tetragonal K2MgH4(001) on top of hexagonal SnS2(0001)
functional: ML-r2SCAN+rVV10
remark: this method failed a lab check
work of separation: 0.24 J/m²

Al4Sb2N in No. 139
functional: ML-r²SCAN
plasma frequency: 4.39 eV

interface between amorphous Hf0.6Al0.4O1.8 and InSb
functional: ML-r2SCAN with hybrid band edges
remark: a learned potential made the glass; this method failed a lab check
electron barrier: 3.43 eV

amorphous Al0.45Ti0.41Ta0.14Ox
functional: ML-r²SCAN
remark: a learned potential made the glass
static dielectric constant: 17.0

InSe2O5F in No. 20
functional: ML-r²SCAN
mean electron effective mass: 1.35 m_e

SrSe (strontium selenide) in No. 225, Sr_i defect, at the chemical potential limit most favorable to the defect
functional: ML-r2SCAN+rVV10 with HSE06 band edges
remark: further charges may be stable
formation energy with Fermi level in mid gap: 2.03 eV

Ni in Mo at 800 K
functional: ML-r²SCAN
free energy of segregation to grain boundaries: -1.19 eV

NaCsFe2O4 in No. 82
functional: ML-r²SCAN
shear modulus: 26.0 GPa

amorphous titanium hafnium oxide (Hf/(Ti+Hf) = 0.13)
functional: ML-r²SCAN
remark: a learned potential made the glass
static dielectric constant: 30.0

Ca7Fe(BO3)6 in No. 148
functional: ML-r2SCAN+U
bulk modulus: 95 GPa

LiSr2Ga7 in P-4m2, (112) surface
functional: ML-r²SCAN
work function: 3.66 eV

NiPdI4 in No. 2, at 300 kelvin
functional: ML-r2SCAN+U+rVV10
isotopically pure lattice thermal conductivity: 1.03 W/(m K)